Estimated by a model fitted to DFT

Task: estimate the surrogate HSE06 result for carbon at an oxygen site next to tungsten substituting for hafnium in monoclinic HfO2 (P21/c).
Answer: binding energy of the pair in charge state +8 -2.31 eV

Q: What does estimated HSE06 give for the nearest-neighbour pair of Y substituting for Si and the Be-on-Si substitution in α-quartz SiO2 (P3221)?
A: The neutral binding energy is 2.68 eV.